Estimated by a model fitted to DFT

ML-r²SCAN+rVV10 predicts that Hf3AlN (010) on a ScGe (111) substrate has an ideal work of separation of 3 J m-2.